At the ML-HSE06 with spin–orbit coupling level, InAs/InP1−xSbx (x = 0.25) on GaSb(001) (remark: this method failed a lab check) shows a conduction-band edge of InP0.75Sb0.25 above that of InAs of 0.39 eV.

According to ML-DFT-r2SCAN, B1 Cs1 F16 Mg6 (space group C2/m) has an electron band mass of 0.60 m0.